Predictions of a model fitted to DFT for materials that may not exist (not first-principles results).

According to ML-r2SCAN, YZr2InTi (C2) has a lowest-energy plasmon of 14.3 eV. According to ML-r2SCAN, K$_3$Ni$_2$B$_2$Pt$_7$Au (Fm$\bar{3}$m) has a lowest-energy plasmon of 12.8 eV. At the ML-r2SCAN level, Ca$_4$PdIn (C2/c) shows a lowest-energy plasmon of 9.8 eV. According to ML-r2SCAN, Sc$_3$Ru$_2$Rh (P$\bar{3}$m1) has a lowest-energy plasmon of 11.1 eV. At the ML-r2SCAN level, Ca$_2$Pt$_2$Zn$_3$ (C2/m) shows a lowest-energy plasmon of 11.3 eV. At the ML-r2SCAN level, Sr$_3$Pt$_4$In$_2$ (C2/m) shows a lowest-energy plasmon of 10.2 eV. According to ML-r2SCAN, Pr$_2$Al$_3$Ge$_4$ (Cmce) has a lowest-energy plasmon of 15.1 eV. At the ML-r2SCAN level, SrRuZn3 (Imma) shows a lowest-energy plasmon of 12.2 eV. At the ML-r2SCAN level, CaMg14Co (Pm) shows a lowest-energy plasmon of 10.9 eV. At the ML-r2SCAN level, NiAu2 (C2/c) shows a lowest-energy plasmon of 18.1 eV. According to ML-r2SCAN, La$_2$Pt$_3$Ga$_5$ (Ibam) has a lowest-energy plasmon of 13.7 eV. According to ML-r2SCAN, Sc$_2$Pt$_4$InGa$_3$ (P$\bar{4}$m2) has a lowest-energy plasmon of 13.6 eV. According to ML-r2SCAN, ZnNi$_6$Ir (P4/mmm) has a lowest-energy plasmon of 15.4 eV. At the ML-r2SCAN level, La$_2$LuN (R$\bar{3}$m) shows a lowest-energy plasmon of 11.2 eV. At the ML-r2SCAN level, ThGeS (P4/nmm) shows a lowest-energy plasmon of 17.4 eV. At the ML-r2SCAN level, Ca2LaMn6Ga3Pd6 (R-3m) shows a lowest-energy plasmon of 11.9 eV. At the ML-r2SCAN level, Sr$_2$HfZn$_5$Sn$_4$IrRh$_3$ (R$\bar{3}$m) shows a lowest-energy plasmon of 13.6 eV. At the ML-r2SCAN level, La$_4$Ni$_2$Pt$_5$ (P2/m) shows a lowest-energy plasmon of 11.4 eV. According to ML-r2SCAN, Sr$_5$Al$_5$Sn (P$\bar{6}$m2) has a lowest-energy plasmon of 11.3 eV. At the ML-r2SCAN level, TaAg (Pmma) shows a lowest-energy plasmon of 13.3 eV. At the ML-r2SCAN level, ScTi2Pd9 (P4/mmm) shows a lowest-energy plasmon of 8.6 eV. According to ML-r2SCAN, Sr$_3$Ca$_3$Mn$_2$InSn$_9$ (Immm) has a lowest-energy plasmon of 12.4 eV. At the ML-r2SCAN level, Ba2Pt4InGa3 (P-4m2) shows a lowest-energy plasmon of 11.7 eV. According to ML-r2SCAN, Sc$_3$PtNb$_2$ (P2/m) has a lowest-energy plasmon of 12.6 eV. At the ML-r2SCAN level, SrMg$_3$Zn$_4$Po (Pmm2) shows a lowest-energy plasmon of 11.2 eV. According to ML-r2SCAN, HfTi$_5$P$_6$ (C2/m) has a lowest-energy plasmon of 19.9 eV. According to ML-r2SCAN, Hf$_3$Ga$_4$C$_6$ (P3) has a lowest-energy plasmon of 19.0 eV. At the ML-r2SCAN level, ZrAu6In5 (Cmmm) shows a lowest-energy plasmon of 11.2 eV. At the ML-r2SCAN level, Mg$_3$NbIr$_4$ (Im$\bar{3}$m) shows a lowest-energy plasmon of 17.4 eV. According to ML-r2SCAN, PdAuIn$_2$ (P$\bar{3}$m1) has a lowest-energy plasmon of 10.7 eV. According to ML-r²SCAN+rVV10, La$_8$P$_4$Se$_3$S (R$\bar{3}$m) has a lowest-energy plasmon of 1.4 eV. At the ML-r2SCAN level, RuAlGe (P4/nmm) shows a lowest-energy plasmon of 19.3 eV.